These calculated values have been blurred a little, so none is exact.

The approximate r2SCAN (Ansatz, mesh ang: 32) functional places the segregation energy per defect for a Σ = 9 (221) grain boundary in Co with solute P in interstitial void 1 at about -0.82 eV.
For the VBM of Si0.5Ge0.5 relative to Si of the interface of Si0.5Ge0.5 grown on (111) silicon (remark: the alloy is an ordered stand-in), approximate DFT-r2SCAN yields about 0.35 eV.
With exchange and correlation described by approximate DFT-r2SCAN, the energy barrier for three-dimensional migration for interstitial Mg (Mg_{i}) diffusion in garnet Y3Al5O12 (Ia-3d, cubic, 2+ charge state) is about 1.6 eV.
The impurity energy at the interface relative to the Ge interior for substitutional Be on Ge or Si sites at the Si0.5Ge0.5/Ge(001) interface (sheet concentration of 1.55×10¹⁴ atoms/cm²) (remark: the alloy is an ordered stand-in), according to approximate DFT-HSE06, is about 0.02 eV.
At the approximate r2SCAN (VASP, on a learned potential's structure, cutoff ev: 450, mesh ang: 32, semicore: True) level, the segregation energy per defect for a Σ = 5 (310) boundary in rhodium containing carbon in interstitial void 1 is -0.91 eV.
Q: What is the approximate DFT-r2SCAN ε(+/0) − Ev for a substitutional Se atom (Se_{Si}) in diamond cubic Si? A: 0.60 eV.
In the approximate PBE0 description of a substitutional C impurity at the Al site neighboring a substitutional Mg impurity at the Al site (C_{Al}–Mg_{Al}) in alpha-Al2O3 (R-3c, rhombohedral) (remark: C_Al–Mg_Al(-5) has rearranged away from the named sites; the host may rearrange around C_Al–Mg_Al(-5); some electrons of C_Al–Mg_Al(-5) may be the host's own; C_Al–Mg_Al(-5) may not be converged; C_Al–Mg_Al(-6) can rearrange into a lower defect; C_Al–Mg_Al(-6) has rearranged away from the named sites; the host may rearrange around C_Al–Mg_Al(-6); some electrons of C_Al–Mg_Al(-6) may be the host's own; C_Al–Mg_Al(-6) may not be converged), the ε(5−/6−) − Ev is 7.65 eV.
Turning to a substitutional C impurity at the O site neighboring a substitutional Si impurity at the Zr site (C_{O}–Si_{Zr}) in monoclinic ZrO2 (P21/c, monoclinic), the approximate DFT-HSE06 pairing energy for neutral defects (positive = bound) amounts to 1.9 eV.
We consider diffusion of the C_{O}-V_{O} complex in β-Ga2O3 (C2/m, monoclinic, neutral charge state), for which the approximate DFT-r2SCAN migration energy (Em) parallel to [0 1 0] is 2.3 eV.
As for a ScB12 contact to AlP(110) (remark: this method failed its lab check), the n-type Schottky barrier with approximate r2SCAN with HSE06 band edges comes out at about 0.21 eV.
In the case of a substitutional F impurity at the O site neighboring a substitutional La impurity at the Hf site (F_{O}–La_{Hf}) in HfZrO4 (Pc, monoclinic, alloy in an ordered configuration), the pairing energy for F_{O}^{0} + La_{Hf}^{-} → (F_{O}–La_{Hf})^{-} (positive = bound) from approximate DFT-HSE06 is about 0.51 eV.
Next is a substitutional C impurity at the O site neighboring a substitutional La impurity at the Hf site (C_{O}–La_{Hf}) in o-HfO2 (Pca21, orthorhombic), where approximate PBE0 puts the ε(0/−) − Ev at about 3.86 eV.
Approximate DFT-r2SCAN predicts the ε(2+/0) − Ev for a substitutional La impurity at the Zr site neighboring a substitutional La impurity at the Zr site (La_{Zr}–La_{Zr}) in baddeleyite (ZrO2) (remark: the host may rearrange around La_Zr–La_Zr(+2); the host may rearrange around La_Zr–La_Zr(0)) to be -0.3 eV.
Using approximate DFT-HSE06, we find that the pairing energy for neutral defects (positive = bound) for a substitutional N impurity at the O site neighboring the O vacancy (N_{O}–V_{O}) in rutile GeO2 is about 0.61 eV.
Approximate DFT-HSE06 puts the Ec − ε(+/0) for a substitutional Al impurity at the Ga site neighboring the N vacancy (Al_{Ga}–V_{N}) in wurtzite GaN at 0.69 eV.
Approximate r2SCAN+rVV10 with HSE06 band edges | a BN/TeO2 heterobilayer | CBM of BN relative to TeO2 | about 2.0 eV
